Machine-learning estimates, not calculations

Sr2Ru3O10(10-1) (C2/m) deposited on Ca3Ti2O7(100) (Cmc2_1) by ML-r2SCAN+rVV10 (remark: this method failed a lab check: work of separation) → separation work 0.99 J m-2
TiGa3(112) (I4/mmm) deposited on NaAlF4(010) (Cmcm) by ML-r2SCAN+rVV10 (remark: this method failed a lab check: work of separation) → separation work 0.26 J m-2
Cd(10-10) (P6_3/mmc) deposited on Ni3Sn4(001) (C2/m) by ML-r2SCAN+rVV10 → separation work 1.52 J m-2
Pd2Ge(10-10) (P-62m) deposited on Ge2ON2(110) (Cmc2_1) by ML-r2SCAN+rVV10 (remark: this method failed a lab check: work of separation) → separation work 1.77 J m-2
TiB(210) (Pnma) deposited on Ca2PI(10-14) (R-3m) by ML-r2SCAN+rVV10 (remark: this method failed a lab check: work of separation) → separation work 1.3 J m-2
NiSi2(110) (Fm-3m) deposited on Fe3Si(100) (Fm-3m) by ML-r2SCAN+rVV10 → separation work 3.83 J m-2
Fm-3m Ir(110) on P63/mmc Lu(0001) by ML-r2SCAN+rVV10 → separation work 5.62 J m-2
Mo(110) (Im-3m) deposited on IrO2(100) (P4_2/mnm) by ML-r2SCAN+rVV10 → separation work 5.05 J m-2
Ta2Se(001) (P4/nmm) deposited on TiO2(112) (I4_1/amd) by ML-r2SCAN+rVV10 (remark: this method failed a lab check: work of separation) → separation work 0.35 J m-2
NdPt2(100) (Fd-3m) deposited on Cu(110) (Fm-3m) by ML-r2SCAN+rVV10 → separation work 3.05 J m-2
B13C2(0001) (R-3m) deposited on Sn(100) (I4_1/amd) by ML-r2SCAN+rVV10 → separation work 1.84 J m-2
Pnma SrRuO3(010) on C2/c Cu6Sn5(001) by ML-r2SCAN+rVV10 → separation work 1.71 J m-2
W5Si3(100) (I4/mcm) deposited on ZrRu(100) (Pm-3m) by ML-r2SCAN+rVV10 → separation work 3.68 J m-2
Ir2Si(100) (Pnma) deposited on Hf3Ge2(110) (P4/mbm) by ML-r2SCAN+rVV10 → separation work 5.23 J m-2
Mn2Au(103) (I4/mmm) deposited on Hf3Al3C5(0001) (P6_3/mmc) by ML-r2SCAN+rVV10 → separation work 2.68 J m-2
Bi3Se4(0001) (R-3m) deposited on NaInS2(10-14) (R-3m) by ML-r2SCAN+rVV10 (remark: this method failed a lab check: work of separation) → separation work 0.29 J m-2